Machine-learning estimates for materials that may not exist:

Compound; Symmetry; Functional; Reflectance at 633 nm [%]
tetragonal Nb₃Ru₄Cu; I4/mmm; ML-r2SCAN; 61
tetragonal Hf₅Mn₁₁; P4mm; ML-r2SCAN; 54
tetragonal Ca₂PdIr₄Si₃; P4̄m2; ML-r2SCAN; 56
orthorhombic Sr₂Ca₆LaCu₂Ge₅; Pmmm; ML-r2SCAN; 46